Properties predicted by machine learning for possibly hypothetical materials

Q: What does ML-r²SCAN with HSE06 band edges give for a substitutional aluminum impurity at the magnesium site (AlMg) in alpha-magnesium sulfate (remark: further charges may be stable)?
A: The E(+/0) - E_VBM is 5.17 eV.

Q: What does ML-DD-RSH-CAM give for a rubidium monovacancy (VRb) in RbMg₄As₃ (P4/mmm, tetragonal) (remark: further charges may be stable)?
A: The E(+/0) - E_VBM is 0.01 eV.

Q: What does ML-r²SCAN with HSE06's shift give for amorphous S30In8Se62 (remark: a learned potential made the glass; this method failed a lab check)?
A: The predicted optical band gap E_g from the Tauc plot is 1.53 eV.

Q: What does ML-r²SCAN+rVV10 give for AlCd₂GaSb₂Se₂ (Pca2₁, orthorhombic)?
A: The ΔH_f is -0.46 eV per atom.

Q: What does ML-r²SCAN on a learned potential's paths give for Ca migration by the interstitial mechanism in CaTiO3 (P212121) (charge: 2, path: the easiest)?
A: The migration energy is 0.59 eV.

Q: What does ML-r²SCAN+rVV10 give for KNaLiScCl₆ (P2₁/c, monoclinic)?
A: The electron effective mass is 17.5 m_e.

Task: estimate the ML-DFT-r2SCAN result for Sr₂Al₃AgP₄ (P4̄m2, tetragonal).
Answer: intraband plasma frequency 3.43 eV

Task: estimate the ML-r²SCAN+U result for Mo₃O₅F (P2/m, monoclinic).
Answer: predicted bandgap 0.34 eV

Q: What does ML-DFT-r2SCAN give for Ti₁₀Ga₆N (P3̄1m, trigonal)?
A: The resistivity ρ at 300 K is 134 μΩ cm.

Task: estimate the ML-DFT-r2SCAN result for a (010)-oriented surface of YCoZn (Cmcm, orthorhombic).
Answer: work function φ 3.18 eV

Q: What does ML-DFT-PBEsol give for Zr₂VAl₃ (R3̄m, rhombohedral)?
A: The ΔH_f is -0.44 eV per atom.

Task: estimate the ML-DFT-HSE06 result for GdMgZn3Ge (C2/c).
Answer: predicted bandgap 0.00 eV

Task: estimate the ML-DFT-r2SCAN result for the (111) surface of YbZn13 (Fm-3c).
Answer: work function φ 4.07 eV

Q: What does ML-DFT-r2SCAN give for Y₂AuZnC (P3̄m1, trigonal)?
A: The intraband plasma frequency is 3.61 eV.

Task: estimate the ML-r²SCAN+U result for CsLiMn₂Si₄O₁₂ (C2/m, monoclinic).
Answer: ΔH_f -2.73 eV per atom

Task: estimate the ML-DFT-r2SCAN result for Ni9Pt2Ge (P4/mmm).
Answer: intraband plasma frequency 4.60 eV